| crystal | space group | method | result |
|---|---|---|---|
| Cr2PtRh | Immm, orthorhombic | ML-DFT-r2SCAN | density 12.0 g/cm³ |
| CrInTe8 | Cmmm, orthorhombic | ML-DFT-r2SCAN | net magnetic moment 0.000 μB/atom |
| BH7C11N3 | R3 | ML-r2SCAN + spin-orbit coupling | valence spin splitting coefficient α 0.0675 eV Å |
| GaK2OP | P2_1/m, monoclinic | ML-r2SCAN + spin-orbit coupling | r2SCAN gap with the coupling 2.26 eV |
| CdMgS2 | P1, triclinic | ML-r2SCAN+rVV10 | vibrational free energy (200 K) 17.5 meV/atom |
| Ga3O10Sc3Si3Te5 | Cm, monoclinic | ML-DFT-r2SCAN | distance to the next conduction band 0.15 eV |
| CaIr(TlO3)2 | R-3 | ML-DFT-r2SCAN | cohesive energy with spin-orbit coupling 4.16 eV/atom |
| KN4SrTaZr | P4/nmm, tetragonal | ML-DFT-HSE06 | estimated least direct gap 2.06 eV |